Estimated by a model fitted to DFT

cubic CeO2, Mo-Sb pair (Mo_Ce–Sb_Ce)
functional: surrogate HSE06
binding energy Eb (isolated defects minus complex) for Mo_Ce[0] + Sb_Ce[+1] → (Mo_Ce-Sb_Ce)[+1]: 0.23 eV

zinc-blende GaAs (space group F-43m), Lu on Ga's site next to Sb on Ga's site
functional: ML-HSE06
binding energy Eb (isolated defects minus complex) for Lu_Ga[0] + Sb_Ga[+2] → (Lu_Ga-Sb_Ga)[+2]: 0 eV

HfSiO4 (space group I41/amd), B on Hf's site next to S on O's site
functional: surrogate HSE06
binding energy Eb (isolated defects minus complex) for B_Hf[−2] + S_O[0] → (B_Hf-S_O)[−2]: 1.81 eV

h-BN, C-F pair (C_N–F_i)
functional: ML-HSE06
binding energy Eb (isolated defects minus complex) for Fermi level at the valence band maximum: 1.83 eV